Within ML-r²SCAN, Cs2BaSr3Al2O8 in P213 is found to have an electronic part of the relative permittivity at the r²SCAN level of 3.22.